Q: What does ML-r2SCAN+rVV10 with HSE06 band edges give for Pbam Ti9Se2(010) on Pnma CaSnO3(100) (remark: this method failed a lab check)?
A: The n-type barrier height is -0.1 eV.

Task: estimate the ML-r2SCAN+rVV10 with HSE06 band edges result for a Pt(100)/La2SiO5(010) Schottky contact, lattice match 2 (remark: this method failed a lab check).
Answer: n-type barrier height 3.6 eV

Q: What does ML-r2SCAN+rVV10 with HSE06 band edges give for Fm-3m NiSi2(111) on P21/c ZrO2(111) (remark: this method failed a lab check)?
A: The n-type barrier height is 1.0 eV.

Q: What does ML-r2SCAN+rVV10 with HSE06 band edges give for a Tm(10-11)/K2Pt(111) Schottky contact (remark: this method failed a lab check; 4f levels left out)?
A: The n-type barrier height is 0.0 eV.

Q: What does ML-r2SCAN+rVV10 with HSE06 band edges give for R-3c Ni3C(01-12) on Pa-3 RuS2(100) (remark: this method failed a lab check)?
A: The n-type barrier height is 0.2 eV.

Task: estimate the ML-r2SCAN+rVV10 with HSE06 band edges result for a LaSb(100)/Mg2GeO4(110) Schottky contact (remark: this method failed a lab check).
Answer: n-type barrier height 1.2 eV

Task: estimate the ML-r2SCAN+rVV10 with HSE06 band edges result for a K(110)/B6O(01-12) Schottky contact (remark: this method failed a lab check).
Answer: n-type barrier height 1.2 eV

Q: What does ML-r2SCAN+rVV10 with HSE06 band edges give for an Al(111)/LaNbO4(010) Schottky contact (remark: this method failed a lab check)?
A: The n-type barrier height is 0.5 eV.

Q: What does ML-r2SCAN+rVV10 with HSE06 band edges give for an Al(111)/YF3(010) Schottky contact (remark: this method failed a lab check)?
A: The n-type barrier height is 3.0 eV.

Task: estimate the ML-r2SCAN+rVV10 with HSE06 band edges result for P-421c Pd4Se(100) on P-3m1 Pr2O2S(0001) (remark: this method failed a lab check; 4f levels left out).
Answer: n-type barrier height 2.0 eV

Q: What does ML-r2SCAN+rVV10 with HSE06 band edges give for a Sr(0001)/CaCN2(01-12) Schottky contact (remark: this method failed a lab check)?
A: The n-type barrier height is 1.1 eV.

Q: What does ML-r2SCAN+rVV10 with HSE06 band edges give for a TiN(100)/As2S3(100) (C2/m) Schottky contact (remark: this method failed a lab check)?
A: The n-type barrier height is 0.3 eV.

Task: estimate the ML-r2SCAN+rVV10 with HSE06 band edges result for a Ru(10-10)/Ba2NF(10-14) Schottky contact (remark: this method failed a lab check).
Answer: n-type barrier height 0.4 eV

Task: estimate the ML-r2SCAN+rVV10 with HSE06 band edges result for Pmmn Cu3Sn(021) on Fm-3m Na2O(110) (remark: this method failed a lab check).
Answer: n-type barrier height 0.7 eV

Q: What does ML-r2SCAN+rVV10 with HSE06 band edges give for a TaO2(110)/Ba2ZrS4(001) Schottky contact (remark: this method failed a lab check)?
A: The n-type barrier height is -0.6 eV.

Q: What does ML-r2SCAN+rVV10 with HSE06 band edges give for a Zr3Al3C5(0001)/PdF4(100) Schottky contact (remark: this method failed a lab check)?
A: The n-type barrier height is 1.2 eV.